Surrogate-model predictions

## P4/mbm Hf3Ge2(110)/R-3m RbDyO2(10-14) interface
estimated r2SCAN+rVV10 results
remark: this method failed a lab check: work of separation
work of separation: 1.7 J/m²

## P-421m BaSe3(100)/R-3 ZnPdF6(0001) interface
estimated r2SCAN+rVV10 results
work of separation: 1.6 J/m²